Learned estimates of DFT results for real and hypothetical materials.

## Hf3VIr12 in P4/mmm, (113) surface
an ML model of the study of adsorption in HSE06+D4 (starting from r²SCAN's structures) results
E_ads of CO (HSE06+D4): -2.7 eV

## monolayer ZrSe2 on Cd(10-10)
ML-r²SCAN+rVV10 with HSE06 band edges results
remark: this method failed a lab check
Schottky barrier Φn: 0.2 eV

## Fm-3m Co2MnGe(110) on Fm-3m Li2Te(111)
ML-r²SCAN+rVV10 results
remark: this method failed a lab check
work of separation per unit area: 0.7 J m-2

## BaSn0.25Ti0.75O3/LaScO3 on PrScO3(001)
an ML model of a dielectric-dependent hybrid + spin-orbit coupling results
remark: this method failed a lab check
Ec(LaScO3) - Ec(BaSn0.25Ti0.75O3): 2.7 eV

## BaAu3Y3 in Pmmn, No. 59, (100) slab
ML-r²SCAN+rVV10 results
vacuum work function: 3.0 eV

## melt-quenched amorphous Fe–Ta–B (42 at.% Fe, 33 at.% Ta and 25 at.% B)
ML-r²SCAN results
remark: a learned potential made the glass
density (d): 11.7 g/cm^3

## R-3m NaLuS2(10-14) on I4/mmm SnF4(001)
ML-r²SCAN+rVV10 with HSE06 band edges results
Ev(NaLuS2) - Ev(SnF4): 5.2 eV

## CaBe2N2 in P-3m1, (01-11) surface, from the bulk band edges
ML-r²SCAN results
E_vac − E_VBM: 3.1 eV

## Mn4Fe2Ge3 in P-62m, No. 189
ML-r²SCAN results
resistivity ρ at 300 K: 46 uOhm cm

## FeAl2Te4 in R-3m, No. 166, Al(Te) defect
ML-r²SCAN with HSE06 band edges results
remark: further charges may be stable
(+/0) donor level above the valence band: 0.5 eV

## glassy Ge–As–Sb–Se (31 at.% Ge, 16 at.% As, 11 at.% Sb and 42 at.% Se)
ML-r²SCAN results
remark: a learned potential made the glass
static dielectric constant: 18

## Nb2Ru3Ge2 in R3m
ML-r²SCAN results
average electron effective mass: 0.3 m_e

## Er(OH)Se in P21/c, No. 14
ML-r²SCAN+rVV10 results
bulk modulus: 70 GPa

## W(110) on Sn-ended CaSnO3(010) (orthorhombic perovskite structure)
ML-r²SCAN+rVV10 with HSE06 band edges results
Schottky barrier Φn: 0.8 eV

## V2CTe in Pmmn, No. 59
ML-r²SCAN results
bulk modulus: 63 GPa

## HfPbO4 in P-1, No. 2, pair of Hf_Pb and Pb_Hf antisite defects, charge: 0
ML-r²SCAN results
antisite pair formation energy (nearby sites): 0.2 eV